Machine-learning estimates, not calculations

ML-predicted hybrid DFT (HSE06) gives a complex of a scandium atom occupying a silicon lattice site and a phosphorus atom occupying a silicon lattice site in α-quartz O2Si (remark: shallow levels aren't counted) a trap level E_t − E_v (0/2-) of 6.7 eV.